A fitted model's guesses (not first-principles results):

Pt₃Bi [Pnma] was studied in ML-r2SCAN meta-GGA, where its resistivity at 300 K equals 61 μΩ cm.
TiAl(101) on Si2N2O(110) (sinoite structure) was studied in ML-r²SCAN+rVV10 with HSE06 band edges, where its electron barrier equals 3.7 eV.
Within ML-r2SCAN meta-GGA, V_N⁰ in Ce₃AlN [Pm-3m] (N-rich) is found to have a defect formation energy of 4.1 eV.
Within ML-r²SCAN+rVV10, Cu(001) in contact with CaSnO₃(001) (remark: this method failed a lab check) is found to have a work of separation of 1.6 J/m².
Within ML-r²SCAN+rVV10, CsIn₂Sb₃ [Pm] is found to have a predicted band gap of 0.1 eV.
Within ML-r2SCAN meta-GGA, V₃S₄ [P6₃/m] is found to have a mean linear thermal expansion at 300 K of 12 ppm/K.
Within ML-r2SCAN meta-GGA, BaRuF₆(11-20) [R-3m] is found to have an ionization potential of 6.2 eV.
Within ML-RPBE, Rh₃Ge₂Ga₄(0001) [P-3m1] is found to have an adsorption energy of Cl by RPBE of -0.4 eV.
Within ML-r2SCAN meta-GGA, the (211) surface of Zr2VNiRh4 [P4/mmm] is found to have a work function of 4.0 eV.
Y₂Ga₁₅Pd₄₄Au(0 0 1) [I4/mmm] was studied in ML-RPBE, where its adsorption energy of CH3 by RPBE equals 0.9 eV.
Ca₃ZnCd₂H₃N₃ [P6₃mc] was studied in ML-r2SCAN meta-GGA, where its hole mass equals 1.3 m_e.
Within ML-r²SCAN+rVV10 with HSE06 band edges, CuGaSe₂(101) [I-42d] grown on Si₂N₂O(110) [Cmc2₁] is found to have a valence offset (film less substrate) of 1.7 eV.
Within ML-r2SCAN meta-GGA, Sr₇Sc₂Ta₂Sn₂O₁₉ [I222] is found to have a hole mass of 2.7 m_e.
Ba₂Y₃Hg₂S₂(1 0 5) [I4/mmm] was studied in ML-r2SCAN meta-GGA, where its work function equals 2.6 eV.
Within ML-HSE06 with spin–orbit coupling, the interface of Al₀.₈₇₅Ga₀.₁₂₅As₀.₈₁₂₅P₀.₁₈₇₅ with AlₓGa₁₋ₓAs (x = 0.8125) grown on InP(001) (remark: this method failed a lab check) is found to have an electron barrier from the first layer into the second of 0.1 eV.
Within ML-HSE06 with spin–orbit coupling, the interface of In₀.₅Al₀.₁₈₇₅Ga₀.₃₁₂₅As with InP grown on Al₀.₁₈₇₅Ga₀.₈₁₂₅P(001) (remark: this method failed a lab check) is found to have an electron barrier from the first layer into the second of -0.1 eV.
FeCuC [R-3m] was studied in ML-r2SCAN meta-GGA, where its bulk modulus equals 176 GPa.
CaYGa3O7 [Cmm2] was studied in ML-r2SCAN meta-GGA, where its mean electron mass equals 0.4 electron masses.
V_O⁰ in Lu₄ON₃ [Pm-3m] (O-rich) was studied in ML-r2SCAN meta-GGA, where its defect formation energy equals 6.6 eV.
Within ML-r²SCAN+rVV10, melt-quenched amorphous PbO-Bi₂O₃-TiO₂ (molar ratio 52.4:22:25.6) (remark: a learned potential made the glass) is found to have a density of 7.7 g/cm³.
amorphous Ga6Se7Te87 was studied in ML-r²SCAN+D3 (remark: a learned potential made the glass), where its predicted gap without tail states equals 0.9 eV.
Ge₃S₂I₂ [C2/m] was studied in ML-HSE06 hybrid DFT, where its predicted band gap equals 1.4 eV.
a-Ti₅₇Al₂₂Nb₂₁ was studied in ML-r2SCAN meta-GGA (remark: a learned potential made the glass; the modulus is about 15% above a fully relaxed glass's), where its Young's modulus equals 111 GPa.
B2OS2 [R-3m] was studied in ML-r²SCAN+U (remark: without LO-TO splitting), where its top optical phonon equals 1325 cm⁻¹.